# Estimates from a network trained on simulations for known or invented materials (not simulated directly)

Compound  Space group  Case  Functional  Remark  Charge-state transition level (0/-) referenced to the VBM [eV]
Zn2SiO4  Pnma, orthorhombic  substitutional Ni on the Zn site (NiZn)  ML-DD-RSH-CAM  further charges may be stable  6.4
CsSm(CO3)2  C2/c  Mg on Sm's site  ML-HSE06  further charges may be stable; 4f levels left out  1.0
MgGa2Se2S2  R-3m  Sb on S's site  ML-DD-RSH-CAM  further charges may be stable  1.8
Ag2MgSiSe3S  Cm, monoclinic  substitutional P on the S site (PS)  ML-DD-RSH-CAM  further charges may be stable  1.1
Cu2InAlTe4  I-42m, tetragonal  substitutional Rh on the In site (RhIn)  ML-DD-RSH-CAM  further charges may be stable  0.6
Li3SnSb6Te7As3  C2/m, monoclinic  substitutional N on the Te site (NTe)  ML-HSE06  further charges may be stable  0.0
YNbO4  C2/c  Cu on Nb's site  ML-r²SCAN with HSE06 band edges  further charges may be stable  1.5
HfSiO4  I41/amd, tetragonal  substitutional P on the Si site (PSi)  ML-HSE06  further charges may be stable  6.3
Sr2TiO3F2  P4/nmm, tetragonal  substitutional N on the O site (NO)  ML-HSE06  further charges may be stable  1.9
SiO2  Pca21, orthorhombic  substitutional Al on the Si site (AlSi)  ML-r2SCAN  further charges may be stable  2.3
ScAsO4  P3121  interstitial O  ML-r²SCAN with HSE06 band edges  further charges may be stable  3.4
Cs3Hg2F7  P-1, triclinic  F vacancy defect (VF)  ML-HSE06  further charges may be stable  2.8
BaB2Se6  Cmce, orthorhombic  substitutional Sb on the Se site (SbSe)  ML-r²SCAN with HSE06 band edges  further charges may be stable  1.3
CsOsC3O3Cl3  P21/c, monoclinic  Os on the Cl site (OsCl)  ML-r²SCAN with HSE06 band edges  further charges may be stable  2.8
Ag2InGaO4  P-3m1  Ag vacancy  ML-DD-RSH-CAM  further charges may be stable  0.5
BaO  P63/mmc, hexagonal  substitutional K on the Ba site (KBa)  ML-r²SCAN with HSE06 band edges  further charges may be stable  0.4
SrZn(CO3)F2  Cmc21  O on F's site  ML-HSE06  further charges may be stable  2.3
Mg2NH  I41/amd, tetragonal  interstitial H (H_i)  ML-r²SCAN with HSE06 band edges  further charges may be stable  2.7
RaSbO2Cl  Cmcm, orthorhombic  substitutional Fe on the Sb site (FeSb)  ML-HSE06  further charges may be stable  1.5
CsTaF6  R-3m, rhombohedral  substitutional Sr on the Cs site (SrCs)  ML-r²SCAN with HSE06 band edges  further charges may be stable  8.2
HfIrW2Se2S3  Pbca, orthorhombic  Ir vacancy defect (VIr)  ML-r²SCAN with HSE06 band edges  further charges may be stable  0.5
Cu6GeMoS8  P63mc  S on Mo's site  ML-HSE06  further charges may be stable  1.0
NaRaScSi2O7  P21/m  Mg on Si's site  ML-HSE06  further charges may be stable  1.2
Zn2TeS  Cm, monoclinic  substitutional Li on the Zn site (LiZn)  ML-DD-RSH-CAM  further charges may be stable  0.0